Estimates from a network trained on simulations for real and hypothetical materials (not first-principles results).

Compound	Symmetry	Functional	Result
Na₂CsVCl₆	R3	ML-r2SCAN+U	effective mass of electrons 23 mₑ
Ge₂OsO₄	P4₂/mbc	ML-HSE	estimated band gap E_g 1.5 eV